crystal & symmetry & system & theory & migration barrier [eV] \\
\hline
rhombohedral Nb$_7$Cr$_6$ & R$\bar{3}$m & Cr vacancy (V$_{\mathrm{Cr}}$) diffusion, path: the easiest & ML-r2SCAN on a learned potential's paths & 1.18 \\